Machine-learning estimates, not calculations

Within surrogate DFT-HSE06, Zr_Ge-Ga_Ge in rutile GeO2 [P4_2/mnm] (remark: shallow levels aren't counted) is found to have a (0/-) level relative to the valence band maximum of 0.31 eV.
Within estimated DFT-HSE06, B on Hf's site next to Si on Hf's site in monoclinic HfO2 [P21/c] (remark: shallow levels aren't counted) is found to have a (0/-) level relative to the valence band maximum of 1.14 eV.
O_i-H_i in GaP was studied in estimated DFT-HSE06 (remark: shallow levels aren't counted), where its (+/-) level relative to the valence band maximum equals 1.4 eV.
Within ML-estimated DFT-HSE06, F on O's site next to F on O's site in Cu2O [Pn-3m] (remark: shallow levels aren't counted) is found to have a (2+/0) level relative to the valence band maximum of 0.49 eV.
Within ML-estimated DFT-HSE06, Ni_i-Ta_Zr in monoclinic ZrO2 [P2_1/c] (remark: shallow levels aren't counted) is found to have a (3+/2+) level relative to the valence band maximum of 2.03 eV.
P_Sb-Hf_Ga in GaSb was studied in surrogate DFT-HSE06 (remark: shallow levels aren't counted), where its (0/-) level relative to the valence band maximum equals 0.72 eV.
Within surrogate DFT-HSE06, Ti on Mg's site next to interstitial C in MgO [Fm-3m] (remark: shallow levels aren't counted) is found to have a (2+/+) level relative to the valence band maximum of 2.92 eV.
V_O-P_Ga in monoclinic Ga2O3 was studied in ML-predicted DFT-HSE06 (remark: shallow levels aren't counted), where its (2+/0) level relative to the valence band maximum equals 3.49 eV.